Surrogate-model predictions

ML-HSE06 gives K replacing an Al atom next to a Cu atom at an interstitial site in alpha-Al2O3 (R-3c) a binding energy of the 0 complex of 2.19 eV.

ML-predicted HSE06 predicts that the Se-on-O substitution paired with the H_i defect at nearest-neighbour distance in m-HfO2 has a fixed-charge binding energy (q = +1) of 0.35 eV.

ML-estimated HSE06 gives a complex of Ga in place of one O atom and substitutional N on the O sublattice in Si2N2O (Cmc21) a binding energy (positive if they attract) (Ga_O(-3) + N_O(-1) → Ga_O–N_O(-4)) of -1.25 eV.

ML-predicted HSE06 predicts that an extra, interstitial H atom beside Se replacing a Si atom in c-Si has a pair binding energy (Se_Si(0) + H_i(+1) → Se_Si–H_i(+1)) of 1.77 eV.

surrogate HSE06 gives one Si atom in place of a host In atom and Ga substituting for P on neighbouring sites in zinc-blende InP (F-43m) a binding energy of the 0 complex of 0.78 eV.

estimated HSE06 gives indium at a zirconium site beside copper substituting for zirconium in monoclinic ZrO2 an association energy for Cu_Zr(-1) + In_Zr(-1) → Cu_Zr–In_Zr(-2) of 0.19 eV.

estimated HSE06 gives a single Fe atom replacing Si next to the Si vacancy in alpha-quartz SiO2 a binding energy (positive if they attract) (Fe_Si(-1) + v_Si(-3) → Fe_Si–v_Si(-4)) of -0.8 eV.

ML-estimated HSE06 gives Sb on Si's site next to interstitial Cu in 4H-SiC a stabilization energy of the pair in Sb_Si(+1) + Cu_i(+1) → Sb_Si–Cu_i(+2) of -0.42 eV.

ML-predicted HSE06 gives a vacancy on the Al site paired with interstitial F in zinc-blende AlAs (F-43m) a binding energy in the neutral charge state of 1.84 eV.

estimated HSE06 gives an extra, interstitial F atom beside a Cu atom at an interstitial site in HfZrO4 (Pc) (an ordered alloy) a binding energy, neutral complex from neutral partners of 4.23 eV.

surrogate HSE06 gives a complex of Be replacing a C atom and a Be atom occupying a C site in diamond a binding energy of the complex formed via Be_C(-1) + Be_C(0) → Be_C–Be_C(-1) of 3.39 eV.

ML-estimated HSE06 predicts that Sr on In's site next to a vacancy of Zn in InGaZnO4 (P2/m) (an ordered alloy) has a binding energy, neutral complex from neutral partners of 1.68 eV.